Read every value below as a machine-learned estimate of what the stated method would give, not as a calculation or measurement. Some random noise has been added.

The ML-estimated HSE06 result for the Eb for neutral defects (positive = bound) of the Nb-Cr pair (Nb(i)–Cr(i)) in cubic diamond (C) is 5.0 eV.
In ML-estimated r2SCAN, the energy of segregation (dopant at the optimal interface site minus dopant in the semiconductor) associated with an interstitial Ti atom at the boundary between Si(110) and a film of Sc2Pt (relaxed from COD 2106085) (remark: an idealized interface) is -1.0 eV.
Here the association energy (positive = bound) for neutral pair from neutral constituents for the Sc–Re complex (Scᵢ–Re_{Al}) in Al1 N1 is given by ML-estimated HSE06 as 0.9 eV.
Within the ML-estimated r2SCAN approximation, the relaxed separation work (lower of the values for leaving the impurity on the film or on the substrate) for the RuAl(110)/HfO2(210) (polar orthorhombic hafnia type) interface with 1.1e15 H atoms per square centimetre (remark: not checked against measurements) takes the value about 0.7 J/m².
Here the interfacial work of separation for rock salt-structured MgO(110) coated with TiN(001), with 1.2e15 H atoms per square centimetre at the boundary (remark: this method failed a lab check: a work of adhesion's change between two substrates) is given by ML-estimated r2SCAN+rVV10 as 0.60 J/m².
Using ML-estimated r2SCAN, we find that the segregation energy (best interface site versus semiconductor bulk, negative values favour pile-up) for vanadium at an interstitial site where ZrSi2 meets SiGe(110) (remark: an idealized interface) is -2.5 eV.
